Estimated by a model fitted to DFT

Formula & Method & Work of separation [J/m²] \\
\hline
hexagonal Tm(0001)/monoclinic TaSe$_{3}$(10$\bar{1}$) & ML-estimated r2SCAN+rVV10 & 2.94 \\
MgCu2-type YNi$_{2}$(111)/cubic LaNi$_{2}$(111) & ML-estimated r2SCAN+rVV10 & 3.39 \\